Predictions of a model fitted to DFT for known or invented materials (not first-principles results):

FeTi4Ge2AsO16 in Pmma was studied in ML-r²SCAN, where its shear modulus equals 123 GPa. Within ML-r²SCAN with HSE06's shift, amorphous Al72Zr28 oxynitride with 20% N (remark: a learned potential made the glass; this method failed a lab check) is found to have an estimated Tauc gap of 4.25 eV. non-crystalline bismuth tantalum oxide (Bi0.51Ta0.49O1.99) was studied in ML-r²SCAN+rVV10 (remark: a learned potential made the glass), where its density equals 8.34 g/cm³. Within ML-r²SCAN+rVV10, the (001) surface plane of Ag2TlSiTe3As in Cm is found to have a surface energy of 0.40 J/m2.